ML-r2SCANh gives SrTl2O6 [P-31m] an εs of 12.0. ML-r2SCANh predicts that Pr2TcO5 [I4/m] has an εs of 18.8. ML-r2SCAN gives the lanthanum copper oxide LaCuO2 [P3m1] an εs of 14.8. ML-r2SCAN0 gives BaSr2(PO4)2 [R3m] an εs of 12.0. ML-HSE06 predicts that La2TiZnSiS2O14 [R-3] has an εs of 17.7. ML-r2SCANh gives K2BeSiS4 [C2/c] an εs of 7.9. ML-r2SCAN predicts that AgZn6InTe8 [P-42m] has an εs of 10.9. ML-r2SCAN gives BaV2Bi24TeO44 [P-1] an εs of 42.5. ML-r2SCAN predicts that the zinc bismuth tin oxide ZnBi2SnO6 [R3] has an εs of 35.4. ML-r2SCAN gives Rb2Cu(CO3)2 [C2/m] an εs of 6.10. ML-PBEsol+U predicts that LaPtSbO6 [P312] has an εs of 14.0. ML-r2SCAN gives Ba3ZrHg2GeO9 [P2_1/c] an εs of 20.7. ML-r2SCAN predicts that the lanthanum silver gallium sulfide La2AgGaS5 [Cmc2_1] has an εs of 19.1. ML-r2SCAN+rVV10 gives Cu2CdSiSe4 [Pc] an εs of 10.4. ML-r2SCAN+rVV10 and HSE06 gives CsNb2PS10 [Pc] an εs of 7.4. ML-r2SCAN gives AuGaSiF6 [R3m] an εs of 6.25. ML-r2SCAN and HSE06 predicts that the lanthanum magnesium sulfide LaMg2S4 [Fmmm] has an εs of 13.9. ML-r2SCAN+U and HSE06 gives VAs2O7 [P2_1] an εs of 11.8. ML-r2SCAN and r2SCAN+rVV10 predicts that the silver copper chloride AgCuCl6 [P-1] has an εs of 7.7. ML-r2SCAN gives GaSeS [P2_1/c] an εs of 9.2. ML-r2SCAN+U and HSE06 gives the barium chromium molybdenum oxide Ba2CrMoO6 [I4/mmm] an εs of 24.4. ML-r2SCAN and r2SCAN+rVV10 gives the sodium zinc iodide Na2ZnI4 [Pnma] an εs of 5.77. ML-r2SCAN+U and HSE06 predicts that the radium cobalt osmium oxide RaCoOsO6 [P312] has an εs of 13.5. ML-HSEsol gives the scandium magnesium silver sulfide ScMgAgS3 [R3m] an εs of 14.5.